Estimated by a model fitted to DFT

Within ML-hybrid DFT (HSE06), a silver-on-hafnium substitution complexed with a tungsten-on-hafnium substitution in ferroelectric orthorhombic HfO2 (remark: shallow levels aren't counted) is found to have a (8-/7-) thermodynamic transition level above the valence band edge of 6.07 eV. Within ML-estimated hybrid DFT (HSE06), Cu on Al's site next to interstitial Cr in alpha-Al2O3 in R-3c (remark: shallow levels aren't counted) is found to have a (2-/-) thermodynamic transition level above the valence band edge of 6.32 eV.